Nb5Ag15Se12S8 (F222) was studied in ML-r²SCAN+rVV10 shifted to the HSE06 gap, where its estimated excess of the optical onset over the energy gap equals 0.445 eV.

Within ML-r²SCAN+rVV10 and r²SCAN, Sr2ZnSbAs (Cmc21) is found to have a hole polaron effective mass of 0.253 m₀.

Within ML-DFT (r2SCAN), SrSnSi3O9 (P-6c2) is found to have a maximum thickness-mode electromechanical coupling coefficient k_t² of 0.13 %.

SnSc3 (Pmma) was studied in ML-DFT (r2SCAN), where its cell volume per atom equals 23.6 Å³ per atom.

Pb2Ga3Cl7 (Cmc2_1) was studied in ML-DFT (r2SCAN), where its crystallographic density D_x equals 3.99 g/cc.

IrTa(PO4)3 (P1) was studied in ML-DFT (r2SCAN), where its Debye temperature (Θ_D) equals 410 K.

Within ML-r²SCAN + spin-orbit coupling, K2Ca2Be3F12 (P2_13) is found to have a CB spin splitting of 0.0 meV.

Sr2Au3Co (Fmmm) was studied in ML-DFT (r2SCAN), where its density of states at the Fermi level equals 0.364 per eV per atom.

Within ML-DFT (r2SCAN), SrAlGa (P-62m) is found to have a cell volume per atom of 24.4 Å³ per atom.

Within ML-r²SCAN with HSE06's shift, amorphous Si0.62B0.3P0.08O1.89 (remark: a learned potential made the glass; this method failed a lab check) is found to have a refractive index n at λ = 633 nm of 1.463.

Mg2ZnP2 (P3m1) (at T = 300 K) was studied in ML-DFT (r2SCAN), where its 90% quantile of the κ_L-weighted phonon frequency distribution equals 182 cm-1.

Within ML-DFT (r2SCAN), SrHo14ZrS7O45 (Imm2) (at 300 K) is found to have a κ_L,c of 2.07 W/mK.

Within ML-DFT (r2SCAN), SiPt6Ti (P-6) is found to have a spin-orbit-corrected formation energy per atom of -0.65 eV/atom.

C2H4Cl2O6Ba2S2 (C2/c) was studied in ML-r²SCAN+rVV10 shifted to the HSE06 gap, where its optical anisotropy Δn (589 nm) equals 0.036.

Within ML-r²SCAN with HSE06 band edges, MgAg on AlGaN2(000-1) (remark: this method failed a lab check) is found to have a hole injection barrier of 2.19 eV.

Mn2Ni2CuIrAl2 (P-4m2) was studied in ML-DFT (r2SCAN), where its λ × ρ_0 equals 11.7 ×10⁻¹⁶ Ω m².